Properties predicted by machine learning for materials that may not exist (not first-principles results).

SrVSbO6 (space group P-31c, No. 163) (temperature: 300 K) was studied in ML-r2SCAN+rVV10, where its isotopically pure lattice thermal conductivity equals 4.2 W/(m K).

the Y(10-10)/1L BiOCl contact was studied in ML-r2SCAN+rVV10 with HSE06 band edges (remark: this method failed a lab check), where its electron barrier equals 0.42 eV.

Ni3GeSe2S2 (space group C2, No. 5) was studied in ML-r2SCAN (remark: without LO-TO splitting), where its top optical phonon equals 349 cm-1.

Within ML-r2SCAN+rVV10, TiSb2(101) deposited on HfIr3(111), lattice match 3 (remark: this method failed a lab check) is found to have a work of separation of 3.29 J/m².

AlInAs2(001) [zincblende (100)] deposited on CaO(100) was studied in ML-r2SCAN+rVV10 (remark: this method failed a lab check), where its work of separation equals 0.72 J/m².

Within ML-r2SCAN+rVV10, bilayer Ga2Se5 (remark: this method failed a lab check) is found to have a work of separation of 0.282 J/m².

melt-quenched amorphous 58ZnO-28ZrO2-14HfO2 (mol%) was studied in ML-r2SCAN with HSE06's shift (remark: a learned potential made the glass; this method failed a lab check), where its predicted Tauc gap equals 4.14 eV.

Within ML-r2SCAN, melt-quenched amorphous 52.7Al2O3-18.3TiO2-15.3HfO2-13.7SrO (mol%) (remark: a learned potential made the glass) is found to have a static dielectric constant of 11.5.

an In0.625Al0.25Ga0.125As/In0.0625Al0.9375As heterostructure on a (001) GaAs substrate was studied in ML-HSE06+SOC (remark: this method failed a lab check), where its hole barrier from the first layer into the second equals 0.57 eV.

Within ML-r2SCAN, Ba5CaZn3Fe3Te6F15 (space group P-1) (at 300 K) is found to have an isotopically pure lattice thermal conductivity of 1.45 W/(m K).

Within ML-r2SCAN+rVV10, BaS(100) deposited on BeSiN2(010) (remark: this method failed a lab check) is found to have a work of separation of 0.89 J/m².

Within ML-r2SCAN, RaIn4Se7 (space group P31, No. 144) is found to have a predicted band gap of 1.56 eV.

amorphous Ba1Te0.73N0.18 on GaAs was studied in ML-r2SCAN with hybrid band edges (remark: a learned potential made the glass; this method failed a lab check), where its electron barrier equals 1.09 eV.

amorphous Nb76Si13Y11 oxide was studied in ML-r2SCAN+rVV10 (remark: a learned potential made the glass), where its formation energy equals -2.96 eV/atom.

A substitutional antimony impurity at the silicon site in Cu2ZnSiS4 (space group I-42m, No. 121) was studied in ML-HSE06 (remark: further charges may be stable), where its transition level above valence band (+1/0) equals 1.12 eV.

Within ML-r2SCAN, melt-quenched amorphous 67Al2O3-16.5Sc2O3-16.5SiO2 (mol%) (remark: a learned potential made the glass) is found to have a predicted gap with tail states of 4.25 eV.